Ag3 Ga1 Rh1 [P63/mmc] was studied in ML-DFT-r2SCAN, where its interband ε2 (3 eV) equals 9.5.

diamond(110) contacted by LaNi3 was studied in ML-r²SCAN with HSE06 band edges (remark: this method failed a lab check), where its hole barrier equals 1.22 eV.

F6 Pu1 Rb1 Tl1 [P-31c] was studied in ML-r²SCAN shifted to the HSE06 gap, where its efficiency of an ideal solar cell 0.5 μm thick by direct absorption equals 0.2 %.

Al2 O5 Sn1 [C2/c] was studied in ML-r²SCAN shifted to the HSE06 gap, where its refractive index at 589 nm equals 1.82.

amorphous Si–B–Ti–Zr–O (16.2 at.% Si, 10.9 at.% B, 5.6 at.% Ti, 2.5 at.% Zr and 64.9 at.% O) was studied in ML-r²SCAN+rVV10 (remark: a learned potential made the glass), where its mean bond length equals 1.641 Å.

Br8 Hg1 La2 Os1 Sr1 [P42] was studied in ML-r²SCAN+rVV10, where its electron mass (in the ab plane) equals 9.1 m_e.

S3 Sc6 Se1 Si2 [C2/m] was studied in ML-DFT-r2SCAN, where its Young's modulus equals 148 GPa.

Within ML-r²SCAN+rVV10 shifted to the HSE06 gap, Cs3 In1 Sb2 [Ibam] is found to have an efficiency of an ideal solar cell 0.5 μm thick by direct absorption of 26.4 %.

Within ML-HSE06 + spin-orbit coupling, the Zn0.8125Hg0.1875Se/InAs interface grown on InP(001) is found to have a predicted first layer's gap of 1.50 eV.

Cs3 F6 I2 Sb1 [C2/m] was studied in ML-DFT-r2SCAN, where its distance to the next valence band equals 0.021 eV.

V4CrNi2As2 [P1] was studied in ML-DFT-r2SCAN, where its lowest plasma frequency equals 1.11 eV.

Mg4 Pd2 Ti1 Zr1 [C2221] was studied in ML-DFT-r2SCAN, where its highest plasma frequency equals 2.68 eV.

Co12 Eu1 In2 Si4 Tm6 [P-1] was studied in ML-DFT-r2SCAN, where its interband ε2 (1.25 eV) equals 29.0.

Na2 O6 Pd3 Ti1 [C2/m] was studied in ML-r²SCAN+rVV10, where its electron density of states mass equals 2.9 m_e.

Ag1 F6 Nb1 [R-3] was studied in ML-DFT-r2SCAN, where its elastic constant (C12) equals 0 GPa.

Within ML-r²SCAN+rVV10 shifted to the HSE06 gap, B6 H6 Te5 [P21/c] is found to have a birefringence at 589 nm of 0.50.